Machine-learning estimates, not calculations

monoclinic HfO2, diffusing Te interstitials in the 0 charge state; estimated HSE06; energy barrier for diffusion (excluding formation): 1.9 eV